Calculated results with some random noise added

* wurtzite GaN, complex of a C_Ga substitution and sulfur at a nitrogen site: approximate HSE06 binding energy (positive if they attract) (C_Ga(+1) + S_N(+1) + e⁻ → C_Ga–S_N(+1)) 1.37 eV
* monoclinic HfO2, one Mg atom in place of a host Hf atom and Ta occupying one Hf site side by side: approximate HSE06 association energy for Mg_Hf(-2) + Ta_Hf(+1) → Mg_Hf–Ta_Hf(-1) 0.25 eV
* 4H-SiC [P63mc], complex of O occupying one C site and one O atom in an interstitial position at nearest-neighbour separation: approximate HSE06 binding energy (positive if they attract) (O_C(0) + O_i(0) → O_C–O_i(0)) 4.97 eV